Estimated by a model fitted to DFT

| crystal | method | remark | result |
|---|---|---|---|
| BaCu4S3 (011) on Bi2Al4O9 (010) | ML-estimated r2SCAN+rVV10 | - | work of separation per unit area 0.24 J/m2 |
| titanium aluminum carbide 312 (0001) on strontium fluoride (111) | ML-estimated r2SCAN+rVV10 | this method failed a lab check: work of separation | work of separation per unit area 0.89 J/m2 |
| lanthanum (001)/lanthanum indate (001) | ML-estimated r2SCAN+rVV10 | this method failed a lab check: a work of adhesion's change between two substrates | interface separation energy 3.07 J/m2 |
| Pm-3m ThRh3(100) on P4/nmm PrOCl(001) | ML-estimated r2SCAN+rVV10 | this method failed a lab check: work of separation | work of separation per unit area 1.08 J/m2 |
| I-42d CuInS2(101) on P63/mmc AgCoO2(10-10) | ML-estimated r2SCAN+rVV10 | - | work of separation per unit area 0.85 J/m2 |
| indium antimonide (110) on germanium selenide (100) | ML-estimated r2SCAN+rVV10 | - | work of separation per unit area 0.29 J/m2 |
| NdPt2 (100) on strontium bismuth tantalate (100) | ML-estimated r2SCAN+rVV10 | this method failed a lab check: work of separation | work of separation per unit area 2.97 J/m2 |
| titanium trialuminide (001) on Y3TaO7 (010) | ML-estimated r2SCAN+rVV10 | this method failed a lab check: work of separation | work of separation per unit area 1.25 J/m2 |
| yttrium dihydride (111) on BaMoO3 (111) | ML-estimated r2SCAN+rVV10 | - | work of separation per unit area 1.62 J/m2 |
| lead (111)/nickel disilicide (111) | ML-estimated r2SCAN+rVV10 | this method has passed no lab check, and failed one on pairs that react | interface separation energy 1.25 J/m2 |
| Fd-3m LaRu2(100) on Fd-3m ZrMo2(100) | ML-estimated r2SCAN+rVV10 | - | work of separation per unit area 5.28 J/m2 |
| YAg (111) on scandium monosulfide (100) | ML-estimated r2SCAN+rVV10 | - | work of separation per unit area 1.17 J/m2 |